Within ML-r2SCAN with HSE06's shift, glassy calcium zirconium strontium oxynitride (Zr/(Ca+Zr+Sr) = 0.4, Sr/(Ca+Zr+Sr) = 0.12, N/(N+O) = 0.24) (remark: a learned potential made the glass; this method failed a lab check) is found to have a predicted Tauc gap of 3.55 eV.
amorphous Se50Bi31W19 oxynitride with 21% N was studied in ML-r2SCAN with HSE06's shift (remark: a learned potential made the glass; this method failed a lab check), where its predicted Tauc gap equals 3.35 eV.
amorphous Zr49Ti35Si16 oxide was studied in ML-r2SCAN with HSE06's shift (remark: a learned potential made the glass; this method failed a lab check), where its predicted Tauc gap equals 4.37 eV.
Within ML-r2SCAN with HSE06's shift, glassy Sb0.41Se0.36Te0.15Ag0.08 (remark: a learned potential made the glass; this method failed a lab check) is found to have a predicted Tauc gap of 0.83 eV.